Crystal	Space group	System	Theory	Remark	Transition level above valence band (0/-1) [eV]
PtSi$_3$As$_2$	#1	carbon substitutional on arsenic (CAs)	ML-r²SCAN with HSE06 band edges	further charges may be stable	0.0
monazite lanthanum(III) phosphate	-	phosphorus vacancy (VP)	ML-DFT-HSE06	further charges may be stable	2.8
GeSi$_7$	#215	aluminum substitutional on germanium (AlGe)	ML-DFT-HSE06	further charges may be stable	0.0
Rb$_2$K$_4$CdP$_2$Te	#123	phosphorus vacancy (VP)	ML-DFT-HSE06	further charges may be stable	1.8
PtGe$_2$Se$_6$	#12	platinum vacancy (VPt)	ML-r²SCAN+rVV10 with HSE06 band edges	further charges may be stable	0.7
WO3	P21/m	interstitial H	ML-DFT-HSE06	further charges may be stable	3.3
Ag$_3$P$_{11}$	#8	silver self-interstitial ($\mathrm{Ag_{i}}$)	ML-r²SCAN with HSE06 band edges	further charges may be stable	1.3
AgGaSiS$_4$	#82	tin substitutional on gallium (SnGa)	ML-DD-RSH-CAM	further charges may be stable	2.7
LiIn$_4$Ag$_3$Te$_6$Se$_2$	#5	selenium vacancy (VSe)	ML-DFT-HSE06	further charges may be stable	1.1
NbO(AsO$_4$)	#85	hydrogen in an interstitial position ($\mathrm{H_{i}}$)	ML-DFT-HSE06	further charges may be stable	4.2
YSc$_3$O$_6$	#11	cobalt substitutional on scandium (CoSc)	ML-r²SCAN with HSE06 band edges	further charges may be stable	2.1
SiSe$_2$ (silicon(IV) selenide)	#72	chlorine substitutional on selenium (ClSe)	ML-DFT-HSE06	further charges may be stable	2.0
AuAlTe$_2$	#72	aluminum vacancy (VAl)	ML-r²SCAN+rVV10 with HSE06 band edges	further charges may be stable	0.4
ZnGa2O4	Fd-3m	Al on Zn's site	ML-DD-RSH-CAM	further charges may be stable	6.4
CsAs2Se3	Pnma	N on Se's site	ML-r²SCAN+rVV10 with HSE06 band edges	further charges may be stable	0.6
MgZnSi$_2$P$_4$	#2	phosphorus-on-magnesium antisite (PMg)	ML-DFT-HSE06	further charges may be stable	1.6